Estimated by a model fitted to DFT

crystal & method & remark & separation work [J m-2] \\
\hline
Bi4O7(010) with a WSi2(110) overlayer & surrogate r2SCAN+rVV10 & this method failed a lab check: work of separation & 1.15 \\
Cr5B3(112) with a Pd20Te7(01-12) overlayer & surrogate r2SCAN+rVV10 & - & 3.71 \\